Estimates, from a fitted model

Columns: ML-estimated lattice constant a [nm]; ML-estimated melting point [K]
In2FeO4 [Fd-3m, No. 227]: 0.87, 2000
Eu9Mg38 [P63/mmc, No. 194]: 0.78, 900
SbP2H6NO6 [P63mc, No. 186]: 0.73, 570
K3GdV2O8 [P-3m1, No. 164]: 0.591, 1500
KPrTiO4 [P-421m, No. 113]: 0.416, 1800
Ba8In4H2S [I4/mmm, No. 139]: 0.77, 1000
YbGaCo [P-62m, No. 189]: 0.63, 1100
Mg8CdN6 [P31m, No. 157]: 0.69, 1800